Estimated by a model fitted to DFT

ML-r2SCAN+rVV10 gives LaNi$_2$(100)/SrNbO$_3$(101) a work of separation of 2.1 J/m².